Neural-network predictions for real and hypothetical materials

Task: estimate the ML-r2SCAN meta-GGA result for TaVGeC (P-3m1).
Answer: solar absorptance of an opaque sample 43 %

Task: estimate the ML-r2SCAN meta-GGA result for Sc4FeCo3 (P4/mmm).
Answer: Im ε_inter at ħω = 5 eV 9

Q: What does ML-r2SCAN+rVV10 give for AgTeSe4 (P2/c)?
A: The formation enthalpy with spin-orbit coupling is 0.0 eV/atom.

Task: estimate the ML-r2SCAN meta-GGA result for BaCo3Si4 (I4/mmm).
Answer: volume 16 Å³ per atom

Q: What does ML-r2SCAN meta-GGA give for Y2NiGaSi5 (Cmcm)?
A: The largest principal value of ω_p is 4.9 eV.

Task: estimate the ML-r2SCAN with spin–orbit coupling result for Ca22TiMn3P5N15 (Cm).
Answer: magnitude of the valence-band spin splitting 0.0 meV

Task: estimate the ML-r2SCAN meta-GGA result for Sr5La2Y2Sn3Rh (R-3m).
Answer: real part ε_1 of the complex permittivity for 633 nm light 5

Task: estimate the ML-r2SCAN meta-GGA result for V2BiGe8 (P4/mmm).
Answer: optical reflectivity R at 450 nm 61 %

Q: What does ML-r2SCAN meta-GGA give for TiNb14Cr (Cmmm)?
A: The volume is 18 Å³ per atom.

Task: estimate the ML-r2SCAN meta-GGA result for Rh5PtIn2 (Pbam).
Answer: Fermi-level DOS including spin-orbit effects 0.9 per eV per atom

Q: What does ML-r2SCAN meta-GGA give for VZn5 (Cmmm)?
A: The single-crystal elastic constant C44 is 74 GPa.

Task: estimate the ML-r2SCAN meta-GGA result for Ca2TmIn9 (P4/mmm).
Answer: real part ε_1 of the complex permittivity for 633 nm light -28

Task: estimate the ML-r2SCAN+rVV10 result for CuPd(110) on TaN-ended Ta2N(−12−11) (ε-Fe2N structure).
Answer: interfacial separation 2.1 angstrom

Q: What does ML-r2SCAN meta-GGA give for AgInMoTeO8 (P2_1/c)?
A: The magnetic moment is 0.00 Bohr magnetons per atom.

Q: What does ML-r2SCAN meta-GGA give for Ca3Mg2Cd2As4 (P-3m1) (at 300 K)?
A: The median v_g (heat carriers) is 2.4 km s⁻¹.

Q: What does ML-r2SCAN meta-GGA give for a (010)-oriented surface of La2TeO6 (Pmn2_1)?
A: The azimuthally averaged tensile surface stress is 0.5 N/m.

Q: What does ML-r2SCAN meta-GGA give for GeV5Mo2 (I4/mmm)?
A: The Young's modulus E is 234 GPa.

Q: What does ML-r2SCAN+U give for Na5Mn3Sb2O10 (P1)?
A: The mass per unit volume is 4.8 g/cm³.

Q: What does ML-r2SCAN meta-GGA give for AuZnGa4 (P4/mmm)?
A: The Im ε_inter at ħω = 0.75 eV is 52.

Q: What does ML-r2SCAN meta-GGA give for LaPd2Al9 (I4_1/amd)?
A: The optical reflectivity R at 550 nm is 67 %.

Task: estimate the ML-r2SCAN meta-GGA result for Si4Ag3Te6P3S6 (P-3m1).
Answer: energy of zero-point lattice vibrations 37 meV atom⁻¹

Task: estimate the ML-r2SCAN meta-GGA result for LiSi3B (Pnma).
Answer: single-crystal elastic constant C33 207 GPa

Q: What does ML-r2SCANh give for SrThO3 (Pbam)?
A: The estimated band gap with SOC is 5.2 eV.

Q: What does ML-r2SCAN meta-GGA give for SrB12H12 (P31c)?
A: The magnitude of the hydrostatic piezoelectric coefficient d_h is 0.5 pC/N.